Surrogate-model predictions

According to ML-predicted r2SCAN+rVV10, the orthorhombic Ru5Si3(100)/hexagonal Hf(0001) interface has a work of separation of 5.2 J/m².
At the ML-predicted r2SCAN+rVV10 level, Cr(110) bonded to C(0001) (graphite structure) (remark: this method failed its lab check) shows a work of separation of 1.1 J/m².